These calculated values have been blurred a little, so none is exact.

Result for Ga for Si in plane 1 (site 1, with 2 Ge and 2 Si as neighbours) at a contact of amorphous Ti0.50(Si,Ge)0.50 on Si0.5Ge0.5, sample 13, approximate r²SCAN (Ansatz, on VASP's structure) level, change in electron Schottky barrier height: about -0.02 eV.
Question: For Mn migration by the interstitial mechanism in HfZrO4 (Pc, ordered ferroelectric, charge +3, unpaired electrons: 4), what is the upper limit of the migration energy for three-dimensional diffusion in approximate r2SCAN? Answer: 3.3 eV.
If approximate HSE06 with spin–orbit coupling is used for substitutional P at Ge site 9, coordinated by 9 Ti, on the amorphous side of the Ti0.62(Si,Ge)0.38/Si0.5Ge0.5 interface (sample 1), the resulting change in electron Schottky barrier height is 0.1 eV.
For the binding energy of the complex for Fermi energy at the conduction band edge (positive = bound) for the scandium-scandium pair (Sc_Ti–Sc_Ti) in antiferrodistortive TiSrO3 (remark: sensitive to the host's soft mode; the perfect host can distort, which the reference lacks), the approximate HSE06 value is about -0.34 eV.
Approximate HSE06 with spin–orbit coupling VBM of In0.5Al0.5Sb relative to In0.5625Al0.375Ga0.0625Sb for In0.5Al0.5Sb/In0.5625Al0.375Ga0.0625Sb on In0.5Al0.5Sb(001): about -0.05 eV.
We consider Ca on Al's site next to Mg on Al's site in wurtzite AlN (P63mc), for which the approximate HSE06 (+1/0) thermodynamic transition level below the conduction band edge is about 5.1 eV.
The segregation energy normalised per defect obtained with approximate r2SCAN for a Σ7 twist (111) grain boundary in Rh with H in hole 1 and S in hole 3 and H for its roomy atom and P for its tight atom is about -0.89 eV.
Using approximate HSE06, we find that the binding energy of the complex for Fermi energy at mid-gap (positive = bound) for Al on B's site next to a vacancy of N in h-BN (P63/mmc) is 2.81 eV.
For Au_i migration in Al2O3 (C2/m, #12, θ-phase, -1 charge state) (remark: In r2SCAN a form with the displaced host atom further from the guest, or the host further rearranged, lies up to 0.5 eV below the lowest compact form), approximate r2SCAN gives the E_mig along [0 1 0] as 1.04 eV.
Approximate HSE06 transfer energy from bulk Si to bulk GaP for an interstitial Na atom at the GaP-on-Si(001) interface (1.69×10¹⁴ cm⁻²): about 0.30 eV.
Density functional theory with approximate HSE06 puts the binding energy of the complex for neutral pair from neutral constituents (positive = bound) for the carbon-oxygen pair (C_N–O_N) in GaN at about 2.74 eV.
The short answer is that the approximate r2SCAN segregation energy normalised per defect for a Σ11(113) grain boundary in rhodium with carbon replacing the host atom at the small-volume site is about 0.8 eV.
Note that the approximate r2SCAN site energy when replacing silicon in the interior of Si0.75Ge0.25, with the main interface site taken as zero for Mg in place of Ge or Si at the interface of Si0.75Ge0.25 on Si(001) (1.69×10¹⁴ per cm²) (remark: the alloy is an ordered stand-in) is about -0.07 eV.
According to approximate r2SCAN, the (+2/+1) thermodynamic transition level above the valence band edge for the nitrogen-nitrogen pair (N_i–N_i) in GaN equals 1.22 eV.
